Estimates for ideal, clean interfaces

estimated r2SCAN+rVV10 predicts that LaNi2(100) grown on Pd4Se(001) has a separation work of 4.17 J m-2.
estimated r2SCAN+rVV10 gives V8N(100) grown on cuprous oxide (110) (remark: this method failed a lab check: work of separation) a separation work of 4.11 J m-2.
estimated r2SCAN+rVV10 predicts that Fm-3m Rh(111) on Cmcm SrSn(010) has a separation work of 2.18 J m-2.
estimated r2SCAN+rVV10 predicts that titanium aluminide (110) grown on Ru2B3(10-12) has a separation work of 4.45 J m-2.
estimated r2SCAN+rVV10 gives the interface between osmium(0001) and Mo-ended trimolybdenum silicide (110) (remark: this method has passed no lab check, and failed one on pairs that react) an ideal work of separation (W_sep) of 5.29 J m-2.
estimated r2SCAN+rVV10 gives ytterbium disilicide (10-11) grown on Bi2Te2S(0001) (remark: this method failed a lab check: work of separation) a separation work of 0.57 J m-2.
estimated r2SCAN+rVV10 predicts that platinum diphosphide (110) grown on calcium zirconate (001) has a separation work of 1.38 J m-2.
estimated r2SCAN+rVV10 predicts that LuMg(100) grown on Cs2Se3(010) (remark: this method failed a lab check: work of separation) has a separation work of 2.36 J m-2.